Output of a DFT surrogate for real and hypothetical materials (not first-principles results)

- tetragonal Cu3Au5 in P4/mmm: ML-r2SCAN meta-GGA −ε1/ε2 at 633 nm 1.6
- orthorhombic Rb2CuPd2S4 in Fmmm: ML-r²SCAN and r²SCAN+rVV10 reflectivity below the band gap 0.19